A fitted model's guesses for known or invented materials:

Crystal; Method; Interfacial energy γ [J/m²]
YRh2/Cd2SeTe(110) Schottky junction; ML-r2SCAN meta-GGA; 0.1